Machine-learning estimates for materials that may not exist (not calculations).

Task: estimate the ML-r2SCAN+U and HSE06 result for Ag$_{3}$Co$_{2}$K$_{3}$F$_{12}$ in P4$_{2}$/mnm.
Answer: total (electronic + ionic) dielectric constant 7.8

Task: estimate the ML-r2SCAN and HSE06 result for Ca2As2O7 in C2/c.
Answer: total (electronic + ionic) dielectric constant 8.6

Task: estimate the ML-r2SCAN+U result for MgZnLa$_{2}$O$_{6}$ in R$\bar{3}$.
Answer: total (electronic + ionic) dielectric constant 29.5

Q: What does ML-r2SCAN and r2SCAN+rVV10 give for AlGeSe$_{3}$ in R$\bar{3}$?
A: The total (electronic + ionic) dielectric constant is 11.4.